Values estimated by a neural network (not first-principles results).

MgCO₃(10−14)/Rh(001) interface; ML-r2SCAN+rVV10 with HSE06 band edges; electron barrier height: 3.0 eV
MgF₂(110)/Au(111) interface; ML-r2SCAN+rVV10 with HSE06 band edges; electron barrier height: 3.5 eV
baddeleyite-structured ZrO₂(−111)/K(110) interface; ML-r2SCAN+rVV10 with HSE06 band edges; electron barrier height: 0.4 eV
YAlO₃(001)/Bi(0001) interface; ML-r2SCAN+rVV10 with HSE06 band edges; electron barrier height: 3.8 eV
Pt(001) on KCl(110) (rock salt structure); ML-r2SCAN+rVV10 with HSE06 band edges; electron barrier height: 3.2 eV
TiO2-terminated SrTiO₃(001)/Bi(0001) interface; ML-r2SCAN+rVV10 with HSE06 band edges; electron barrier height: 0.8 eV
TiAl(101) on CuAlO2(01−12) (delafossite structure); ML-r2SCAN+rVV10 with HSE06 band edges; electron barrier height: 1.7 eV
AlF₃(01−12)/Cu₃Au(111) interface; ML-r2SCAN+rVV10 with HSE06 band edges; electron barrier height: 2.1 eV
BaWO₄(101)/Sr(001) interface; ML-r2SCAN+rVV10 with HSE06 band edges; electron barrier height: 0.7 eV
YF₃(010)/Ba(110) interface; ML-r2SCAN+rVV10 with HSE06 band edges; electron barrier height: 2.0 eV
Nb₂O₅(100)/Tl(0001) interface; ML-r2SCAN+rVV10 with HSE06 band edges; electron barrier height: 0.3 eV
SrO-terminated SrTiO₃(001)/TiAl(101) interface; ML-r2SCAN+rVV10 with HSE06 band edges; electron barrier height: 0.0 eV
β-gallia-structured Ga₂O₃(010)/Zr(0001) interface; ML-r2SCAN+rVV10 with HSE06 band edges; electron barrier height: 0.4 eV
MgSiN₂(100)/Rh(111) interface; ML-r2SCAN+rVV10 with HSE06 band edges; electron barrier height: 3.5 eV
Pt(001) on SrMoO4(001) (scheelite structure); ML-r2SCAN+rVV10 with HSE06 band edges; electron barrier height: 1.6 eV
HfSiO₄(100)/Na(110) interface; ML-r2SCAN+rVV10 with HSE06 band edges; electron barrier height: 1.6 eV
Fe(110) on La2SiO5(100) (X1 oxyorthosilicate structure); ML-r2SCAN+rVV10 with HSE06 band edges; electron barrier height: 2.3 eV
Bi(0001) on MgAl2O4(001) (spinel structure); ML-r2SCAN+rVV10 with HSE06 band edges; electron barrier height: 3.5 eV
baddeleyite-structured ZrO₂(001)/Sb(0001) interface; ML-r2SCAN+rVV10 with HSE06 band edges; electron barrier height: 1.5 eV
NiAl(110) on TiO2(101) (anatase structure); ML-r2SCAN+rVV10 with HSE06 band edges; electron barrier height: 0.1 eV
LaScO₃(010)/W(110) interface; ML-r2SCAN+rVV10 with HSE06 band edges; electron barrier height: 2.3 eV
TiO2-terminated BaTiO₃(001)/CuZn(110) interface; ML-r2SCAN+rVV10 with HSE06 band edges; electron barrier height: 0.0 eV
LaAlO₃(10−14)/V(110) interface; ML-r2SCAN+rVV10 with HSE06 band edges; electron barrier height: 1.1 eV
LiF(110)/Sc(0001) interface; ML-r2SCAN+rVV10 with HSE06 band edges; electron barrier height: 4.1 eV